compound; symmetry; functional; result
monoclinic SmNi2B2; C2/c, No. 15; ML-DFT (r2SCAN); reflectance at 650 nm 51.3 %
tetragonal Cs2MgAlGe2; P-4m2, No. 115; ML-DFT (r2SCAN); lowest plasmon energy ħω_pl 9.3 eV